Calculated results with some random noise added

Task: estimate the approximate HSE06 result for the Li_Ga-P_N pair in wurtzite GaN (remark: Li_Ga–P_N can rearrange into a lower defect).
Answer: -1/-2 level, VBM-referenced 1.92 eV

Q: What does approximate HSE06 give for a vacancy of O next to interstitial H in zircon-type HfSiO4?
A: The -2/-3 level, VBM-referenced is 6.26 eV.

Q: What does approximate HSE06 give for the nearest-neighbour pair of the O vacancy and the Hf vacancy in Hf0.5Zr0.5O2 in hafnia's polar orthorhombic form, with Hf and Zr in alternate (001) planes?
A: The energy of the -2/-3 transition above the valence band top is 4.87 eV.

Task: estimate the approximate HSE06 result for a complex of Mg replacing an Al atom and a vacancy on the Al site in corundum (Al2O3) (remark: Mg_Al–v_Al(0) can rearrange into a lower defect; Mg_Al–v_Al can rearrange into a lower defect).
Answer: thermodynamic charge transition level (0/-1) from the valence band 0.93 eV

Q: What does approximate HSE06 give for Bi on Si's site next to a vacancy of Si in silicon?
A: The thermodynamic 0/-1 level above the valence band is 1.08 eV.

Task: estimate the approximate HSE06 result for Cl at a site normally held by S in the first coordination shell of Ag at a site normally held by Zn in cubic ZnS.
Answer: +1/0 ionization level above the VBM 0.08 eV

Q: What does approximate HSE06 give for the Mg_Al-V_O complex in rhombohedral LaAlO3?
A: The thermodynamic +2/+1 level above the valence band is 0.48 eV.

Task: estimate the approximate HSE06 result for the Fe-on-Ga substitution with Li at a site normally held by Ga as its nearest neighbour in β-Ga2O3.
Answer: E(-1/-2) − E_VBM 2.28 eV

Q: What does approximate HSE06 give for the first-neighbour pair formed by a single Ta atom replacing Hf and the Al-on-Hf substitution in monoclinic HfO2 (P21/c)?
A: The energy of the -1/-2 transition above the valence band top is 5.39 eV.

Task: estimate the approximate HSE06 result for a complex of a Re atom occupying a Mo site and the S vacancy in 2H-MoS2 (P63/mmc).
Answer: 0/-1 level, VBM-referenced 0.95 eV

Task: estimate the approximate HSE06 result for the C_Si-Ge_Si pair in β-Si3N4 (P63/m).
Answer: thermodynamic -1/-2 level above the valence band 4.36 eV

Task: estimate the approximate HSE06 result for Y on La's site next to a vacancy of La in hexagonal La2O3 (P-3m1) (remark: the host may rearrange around Y_La–v_La(0); the host may rearrange around Y_La–v_La(-1)).
Answer: thermodynamic charge transition level (0/-1) from the valence band 0.6 eV

Task: estimate the approximate HSE06 result for Al vacancy in B3 AlAs (remark: v_Al can rearrange into a lower defect).
Answer: location of ε(-1/-2) above the valence band edge 1.07 eV

Q: What does approximate HSE06 give for the N_As-S_As pair in zinc-blende GaAs (remark: the host may rearrange around N_As–S_As(-1))?
A: The transition level above valence band (+1/-1) is 0.92 eV.

Q: What does approximate HSE06 give for the Si vacancy beside a V_Si vacancy in 3C-SiC (remark: v_Si–v_Si(0) can rearrange into a lower defect; v_Si–v_Si(-2) can rearrange into a lower defect)?
A: The thermodynamic charge transition level (0/-2) from the valence band is 2.12 eV.

Task: estimate the approximate HSE06 result for an In_Zn substitution paired with N replacing an O atom in wurtzite ZnO (P63mc).
Answer: (+1/0) level measured from the valence band maximum 0.96 eV